Learned estimates of DFT results for materials that may not exist.

With ML-r2SCAN+rVV10 and HSE06, we obtain for Rb2PuCl6 in P-1 a total (electronic + ionic) dielectric constant of 6.2.

With ML-DFT (r2SCAN), we obtain for Hf7TiO16 in Fm-3m a total (electronic + ionic) dielectric constant of 38.

Calculations on Ra2CeTaO6 in C2/m with ML-r2SCAN+U, with HSE06's ε∞ yield a total (electronic + ionic) dielectric constant of 33.

Calculations on monoclinic H3KO6P2 in #14 with ML-DFT (r2SCAN) yield a total (electronic + ionic) dielectric constant of 5.3.

Calculations on monoclinic F5GeKMn in #15 with ML-r2SCAN+U and HSE06 yield a total (electronic + ionic) dielectric constant of 11.

Calculations on monoclinic Ba2S2SnTe2 in #11 with ML-r2SCAN and r2SCAN+rVV10 yield a total (electronic + ionic) dielectric constant of 13.

Calculations on monoclinic F3OPa in #12 with ML-r2SCAN and r2SCAN+rVV10 yield a total (electronic + ionic) dielectric constant of 12.

With ML-DFT (r2SCAN), we obtain for Zn2SnSiP4 in I-4 a total (electronic + ionic) dielectric constant of 12.

Calculations on triclinic Nb2O17W4 in #2 with ML-DFT (r2SCAN) yield a total (electronic + ionic) dielectric constant of 51.

Calculations on monoclinic As2CaCrO7 in #14 with ML-PBEsol+U yield a total (electronic + ionic) dielectric constant of 9.

Calculations on LiSmSe2 in R-3m with ML-DFT (r2SCAN) yield a total (electronic + ionic) dielectric constant of 21.

Calculations on rhombohedral BaMnO8S2 in #148 with ML-r2SCAN+U and HSE06 yield a total (electronic + ionic) dielectric constant of 9.

With ML-DFT (r2SCAN), we obtain for TaN in I41md a total (electronic + ionic) dielectric constant of 22.

With ML-r2SCANh, we obtain for Ca8PbZn7O16 in Cm a total (electronic + ionic) dielectric constant of 18.

Calculations on Y2MoO6 in I41/acd with ML-DFT (r2SCAN) yield a total (electronic + ionic) dielectric constant of 15.

With ML-DFT (r2SCAN), we obtain for cubic Ba16O15P in #229 a total (electronic + ionic) dielectric constant of 50.

With ML-DFT (r2SCAN), we obtain for tetragonal Ge4O4OsSe5Te in #81 a total (electronic + ionic) dielectric constant of 8.

Calculations on monoclinic AgIrS2 in #11 with ML-DFT (r2SCAN) yield a total (electronic + ionic) dielectric constant of 12.

Calculations on tetragonal BaLa2Se4 in #122 with ML-r2SCAN and r2SCAN+rVV10 yield a total (electronic + ionic) dielectric constant of 19.

With ML-r2SCAN+U, we obtain for AlV3O9 in C2/m a total (electronic + ionic) dielectric constant of 18.

With ML-r2SCAN and r2SCAN+rVV10, we obtain for rhombohedral As2S2Se in #166 a total (electronic + ionic) dielectric constant of 204.

With ML-DFT (r2SCAN), we obtain for orthorhombic Br4H2MoO2Rb2 in #36 a total (electronic + ionic) dielectric constant of 7.

Calculations on orthorhombic BiF5O2 in #71 with ML-r2SCAN and r2SCAN+rVV10 yield a total (electronic + ionic) dielectric constant of 5.6.

With ML-DFT (r2SCAN), we obtain for trigonal NdO6SbZr in #149 a total (electronic + ionic) dielectric constant of 17.

Calculations on NaGdSe2 in Fd-3m with ML-r2SCAN and r2SCAN+rVV10 yield a total (electronic + ionic) dielectric constant of 14.

Calculations on orthorhombic O5SiV in #62 with ML-r2SCAN+rVV10, with HSE06's ε∞ yield a total (electronic + ionic) dielectric constant of 7.

Calculations on Ca2NdMoO6 in P-1 with ML-r2SCAN+U and HSE06 yield a total (electronic + ionic) dielectric constant of 28.

With ML-r2SCAN+U and HSE06, we obtain for triclinic AlO47Si23Tc in #1 a total (electronic + ionic) dielectric constant of 4.6.

Calculations on monoclinic O9Rb4Re2 in #4 with ML-DFT (r2SCAN) yield a total (electronic + ionic) dielectric constant of 7.

With ML-DFT (r2SCAN), we obtain for trigonal LaO6SbTi in #149 a total (electronic + ionic) dielectric constant of 22.

Calculations on triclinic Br10CoNd6 in #2 with ML-r2SCAN+rVV10 and HSE06 yield a total (electronic + ionic) dielectric constant of 9.

Calculations on monoclinic CsCuHfS3 in #11 with ML-r2SCAN and r2SCAN+rVV10 yield a total (electronic + ionic) dielectric constant of 14.